Estimated by a model fitted to DFT

| formula | space group | case | functional | association energy (> 0 is attractive) for Fermi level at the host's own trapped hole's level [eV] |
|---|---|---|---|---|
| monoclinic HfO2 | P21/c | Ba on Hf's site next to Be on Hf's site | estimated hybrid DFT (HSE06) | 1.25 |